Surrogate-model predictions

estimated r²SCAN+rVV10 run on Cu3Au-type HfIr3 (111)/hexagonal Nb2AlC (0001) stack finished: work per unit area to separate the interface into two free surfaces = 5.88 J/m2
estimated r²SCAN+rVV10 run on tetragonal CoGa3 (100)/hexagonal ZnO (10-10) stack (remark: this method failed a lab check: work of separation) finished: work per unit area to separate the interface into two free surfaces = 1.5 J/m2